crystal, symmetry, functional, remark, result
trigonal Mg₃₂Ta₁₅SbS₇₂, P3, ML-HSE06, -, predicted E_g 2.14 eV
amorphous Ge36Sn11Sb53, -, ML-r²SCAN with HSE06's shift, a learned potential made the glass; this method failed a lab check, predicted optical band gap (Tauc) 0.27 eV
Mg3Ag6Sn3Te8S4, P-42m, ML-r2SCAN, -, "isotopically pure average lattice thermal conductivity at 300 K (r2SCAN, BTE) 0.67 W/m·K"
(100) tetragonal Zr₃Pt₂CuIn₂Sb surface, I4̄m2, ML-r2SCAN, -, E_surf 1.79 J/m^2